CdTaAsO6 (P-31c), at 300 K; ML-r2SCAN; median v$_g$ (heat carriers): 2.56 km/s
Cu$_5$CoSc$_4$S$_6$ (P-43m), at 300 K; ML-r2SCAN; median v$_g$ (heat carriers): 2.66 km/s
WGdF$_6$ (R-3), at 300 K; ML-r2SCAN+U; median v$_g$ (heat carriers): 2.13 km/s
RhBa$_4$SbO$_8$ (Cmmm), at 300 K; ML-r2SCAN; median v$_g$ (heat carriers): 2.65 km/s